1. rhombohedral ThAuS₂ (R3̄m, no. 166): ML-r2SCAN high-frequency dielectric constant ε∞ (r2SCAN) 6.6
2. Fd-3m MgCu2(110) on Fm-3m Be2C(111), fit 2: ML-r2SCAN+rVV10 with HSE06 band edges (remark: this method failed a lab check) electron injection barrier 1.1 eV
3. amorphous S-Te (14 at.% Te, balance S): ML-r2SCAN (remark: a learned potential made the glass) zero-frequency dielectric constant 7.5
4. Cmcm SrSn(001) on F-43m ScPtSb(110): ML-r2SCAN+rVV10 with HSE06 band edges (remark: this method failed a lab check) electron injection barrier 0.8 eV
5. amorphous zirconium aluminum silicon oxide (Al/(Zr+Al+Si) = 0.39, Si/(Zr+Al+Si) = 0.12): ML-r2SCAN with HSE06's shift (remark: a learned potential made the glass; this method failed a lab check) predicted E_Tauc 5.4 eV
6. InGaO3 (R-3), Mg on In's site: ML-r2SCAN with HSE06 band edges (remark: further charges may be stable) (0/-) defect level above the top of the valence band 1.1 eV
7. Pd3AuN (Pm-3m), Au and Pd on each other's sites, charge: 0: ML-r2SCAN formation energy of a close antisite pair 0.9 eV
8. tetragonal Cs₂PdF₄ (P4/mmm, no. 123): ML-DD-r2SCANH with spin-orbit coupling predicted bandgap energy 7.0 eV
9. tetragonal CeYO₂Cl₂ (P4mm, no. 99): ML-r2SCAN+rVV10 electron effective mass m* 1.9 m_0
10. tetragonal SrAc₅Te₈ (I4̄, no. 82): ML-r2SCAN+rVV10 bulk elastic modulus 51 GPa
11. amorphous ITZO (Zn:In:Sn = 43:39:18): ML-r2SCAN (remark: a learned potential made the glass) zero-frequency dielectric constant 15
12. amorphous SiMgON (33 at.% Si, 2.9 at.% Mg, 54.5 at.% O and 9.6 at.% N): ML-r2SCAN with HSE06's shift (remark: a learned potential made the glass; this method failed a lab check) predicted E_Tauc 6.1 eV